| formula | space group | system | functional | remark | result |
|---|---|---|---|---|---|
| Bi7V24SbO72 | C2, #5 | - | ML-DFT-HSE06 | - | estimated electronic band gap 3.34 eV |
| Pa4SbAsSe2 | P2/m, #10 | - | ML-r²SCAN+rVV10 | - | compression modulus 102 GPa |
| Hf2V3Ru | P63/mmc, #194 | - | ML-DFT-r2SCAN | - | ΔEf -0.30 eV atom⁻¹ |
| TaSn2Ni4 | R3m | (0001) surface | ML-DFT-r2SCAN | - | specific surface energy 0.80 J m-2 |
| amorphous Fe-P (32 at.% P, balance Fe) | - | - | ML-DFT-r2SCAN | a learned potential made the glass; the modulus is about 15% above a fully relaxed glass's | tensile modulus 155 GPa |
| K2CaH4 | I4/mmm, #139 | Vac_H defect | ML-DD-RSH-CAM | further charges may be stable | (0/-1) charge transition level above the VBM 5.62 eV |
| TlNF | P21/c, #14 | neutral Vac_Tl defect, at the Tl-rich extreme | ML-DFT-r2SCAN | - | E_form 2.42 eV |
| CaAs10 | P-1, #2 | - | ML-r²SCAN+rVV10 | - | average electron effective mass 0.44 m0 |